Estimates from a network trained on simulations for real and hypothetical materials

strontium manganese phosphide (SrMn2P2) (space group Pnma) by ML-r2SCAN+rVV10 -> effective mass of electrons 1.19 mₑ
Ba2SrVO8 (space group P-1) by ML-r2SCAN and HSE06 -> low-frequency dielectric constant 11.4
amorphous Nb2O5-TiO2-Al2O3-Ta2O5 (28.5 mol% Nb2O5, 14.6 mol% Al2O3 and 2.9 mol% Ta2O5, balance TiO2) by ML-r2SCAN with HSE06's shift (remark: a learned potential made the glass; this method failed a lab check) -> predicted optical gap E_opt from Tauc extrapolation 4.16 eV
amorphous Sb23As22Ge11S44 by ML-r2SCAN+D3 (remark: a learned potential made the glass) -> predicted band gap excluding tail states 1.60 eV